## CaY2NiAu2Al3 (space group Amm2)
ML-r2SCAN results
reflectivity (550 nm): 52.2 %

## YMg2Ir (space group Cmcm)
ML-r2SCAN results
reflectivity (550 nm): 52.0 %

## Ca₃Ge₄ (space group Immm, No. 71)
ML-r2SCAN results
reflectivity (550 nm): 35.3 %

## Hf₂MoPt₉ (space group Cmcm, No. 63)
ML-r2SCAN results
reflectivity (550 nm): 57.3 %